Estimates for ideal, clean interfaces

{"compound": "Fm-3m Pd(100) on P21/m Ir4Si5(001)", "method": "ML-estimated r2SCAN+rVV10", "ideal work of separation (W_sep) [J/m^2]": 4.39}
{"compound": "K(110)/B-ended ReB2(0001) interface", "method": "ML-estimated r2SCAN+rVV10", "remark": "this method has passed no lab check, and failed one on pairs that react", "separation work [J/m^2]": 1.32}